Estimated by a model fitted to DFT

Calculations on Nb_i in the +3 charge state in hafnon, HfSiO4 with ML-predicted r2SCAN yield an activation energy for migration of 0.63 eV.